* Cmcm MgTi2O5(110) on P21 HfTiO4(001) [ferroelectric hafnia (100)]: ML-r2SCAN+rVV10 with HSE06 band edges barrier height for holes going from MgTi₂O₅ to HfTiO₄ -0.1 eV